We used a machine-learned model to estimate what the named method would give for every value below; these are not calculations or measurements. Some random noise has been added.

Note that the ML-estimated DFT-HSE06 binding energy of the complex (isolated defects minus complex) for neutral defects for B(Ti)–Cr(i) in rutile titanium dioxide is 4.05 eV.
What does ML-estimated DFT-HSE06 give for the pairing energy for neutral defects (positive if bound) of the complex formed by C on a lattice site and Ti on a lattice site in α-Ge? 1.3 eV.
Using ML-estimated DFT-r2SCAN, we find that the separation energy per unit area (after relaxation, impurity kept on the side that minimizes the energy) for the Pb (001)/YF₃ (001) (β-YF3 type) interface after the addition of 0.50 ML of F (remark: not checked against measurements) is 0.68 J/m^2.
Based on ML-estimated DFT-r2SCAN, the film-substrate work of separation (including relaxation, with the impurity remaining on the surface where it is more stable) for MoO₂ (1̄01) (tugarinovite type) coated with Pd (001), with 11.1 atoms/nm² of Cr at the boundary (remark: not checked against measurements) is estimated at 2.05 J/m^2.
Evaluating the bulk-to-interface segregation energy for a single Li interstitial placed at the Gd-on-Si (001) interface (remark: an idealized interface) with ML-estimated DFT-r2SCAN gives -0.2 eV.
For Pt on Si's site next to interstitial Hf in 3C-SiC (F-43m), ML-estimated DFT-HSE06 gives the pairing energy (positive if bound) for neutral pair from neutral constituents as 4.2 eV.
For a single Te atom replacing Si at the interface of Si (111) with an overlayer of ScPd₃ (remark: an idealized interface), we find the ML-estimated DFT-r2SCAN best-site segregation energy (interface minus semiconductor interior) to be -1.7 eV.
With ML-estimated DFT-HSE06, the attachment energy (one extra neutral interstitial joining a neutral cluster, positive if bound) for an interstitial Co atom held at a cluster of three In substituted next to a vacancy in silicon is 1.93 eV.
The ML-estimated DFT-HSE06 value of the binding energy of the complex (neutral defects, positive if bound) for the complex formed by a substitutional silver atom and tungsten in an interstitial position in elemental silicon-I is 1.7 eV.
Using ML-estimated DFT-r2SCAN, we find that the best-site segregation energy (interface minus semiconductor interior) for Pd at an interstitial site in the interfacial region of Nb (bcc)/Ge (111) (remark: an idealized interface) is -2.0 eV.
